These calculated values have been blurred a little, so none is exact.

For reference, the approximate r2SCAN+rVV10 with HSE06 band edges CBO (LaOI relative to HfNCl) for 1L-lanthanum oxyiodide/1L-hafnium nitride chloride is 1.6 eV.
Note that the approximate r2SCAN+rVV10 with HSE06 band edges CBO (Mo0.25W0.75Te2 relative to PtTeS) for 1L-W0.75Mo0.25Te2/1L-PtTeS (remark: unreliable, as it has next to no gap) is about 1.17 eV.
When 1L-zirconium nitride bromide/1L-In2Se3-oct is treated with approximate r2SCAN+rVV10 with HSE06 band edges, the CBO (ZrNBr relative to In2Se3-oct) is about 0.91 eV.
As for 1L-hafnium triselenide/1L-hafnium trisulfide, the CBO (HfSe3 relative to HfS3) with approximate r2SCAN+rVV10 with HSE06 band edges comes out at about 0.13 eV.
Estimated CBO (WSe2 relative to HfNCl) for 1L-tungsten diselenide/1L-hafnium nitride chloride (approximate r2SCAN+rVV10 with HSE06 band edges): 0.48 eV.
With the approximate r2SCAN+rVV10 with HSE06 band edges functional, the CBO (WSTe relative to PtSSe) for WSTe on PtSSe works out to 1.05 eV.
Within approximate r2SCAN+rVV10 with HSE06 band edges, the CBO (HfS3 relative to SnS2) for 1L-hafnium trisulfide/1L-tin disulfide comes to 0.3 eV.
According to approximate r2SCAN+rVV10 with HSE06 band edges, the CBO (HfSSe relative to WSi2N4) for 1L-HfSSe/1L-WSi2N4 equals about -1.4 eV.
Applied to TiNBr on arsenene (remark: unreliable, as it has next to no gap), approximate r2SCAN+rVV10 with HSE06 band edges gives the CBO (TiNBr relative to arsenene) as -1.0 eV.
